formula  theory  remark  electron barrier [eV]
orthorhombic CaAg(010)/cubic KBr(100)  ML-r²SCAN+rVV10 with HSE06 band edges  this method failed a lab check  0.47
hcp Os(0001)/orthorhombic BaCO₃(100)  ML-r²SCAN+rVV10 with HSE06 band edges  this method failed a lab check  3.06
P63/mmc Cr2AlC(10-10) on I-42d CuInS2(101)  ML-r²SCAN+rVV10 with HSE06 band edges  this method failed a lab check  0.22
Fm-3m TiN(100) on I41/amd ScVO4(101)  ML-r²SCAN+rVV10 with HSE06 band edges  this method failed a lab check  0.25
D022 NbGa₃(001)/cubic CsBr(110)  ML-r²SCAN+rVV10 with HSE06 band edges  this method failed a lab check  2.30
rock-salt InTe(100)/TiO₂(110) [P4₂/mnm]  ML-r²SCAN+rVV10 with HSE06 band edges  this method failed a lab check  0.50
hexagonal Pt₂B(101̄0)/monoclinic Ba₂ZnO₃(001)  ML-r²SCAN+rVV10 with HSE06 band edges  this method failed a lab check  1.97
L12 CuAu₃(110)/monoclinic Al₂O₃(100)  ML-r²SCAN+rVV10 with HSE06 band edges  this method failed a lab check  2.57